These calculated values have been blurred a little, so none is exact

Hf0.5Zr0.5O2 in hafnia's polar orthorhombic form, with Hf and Zr in alternate (001) planes, N-on-O substitution directly beside W on the Hf sublattice / approximate HSE06 (remark: a level of N_O–W_Hf may be missing) / (+3/+1) level measured from the valence band maximum: 1.28 eV
monoclinic HfO2, Al occupying one Hf site adjacent to the Sn-on-Hf substitution / approximate HSE06 / -1/-3 ionization level above the VBM: 4.15 eV
HfSiO4 in I41/amd, nearest-neighbour configuration of a vacancy left by a missing O atom and a vacancy on the O sublattice / approximate HSE06 / +1/0 ionization level above the VBM: 3.92 eV
diamond, complex of one O atom in place of a host C atom and As on the C sublattice at nearest-neighbour separation / approximate HSE06 / transition level above valence band (+2/+1): 0.28 eV
beta-Si3N4 in P63/m, C on N's site next to P on Si's site / approximate HSE06 (remark: some electrons of C_N–P_Si(-4) may be the host's own; C_N–P_Si(-4) may not be converged) / -2/-4 level, VBM-referenced: 5.22 eV
4H-SiC in P63mc, nearest-neighbor pair of O at a C site and Mg substituting for Si / approximate HSE06 (remark: at or just beyond a band edge in HSE06) / transition level above valence band (+2/+1): -0.11 eV
α-Al2O3, complex of calcium at an aluminum site and a hafnium atom occupying an aluminum site / approximate HSE06 / transition level above valence band (+2/+1): 0.82 eV
β-Ga2O3, nearest-neighbour configuration of the Al_Ga substitutional defect and S at a site normally held by O / approximate HSE06 / ε(+2/0) referenced to the valence band edge: 1.92 eV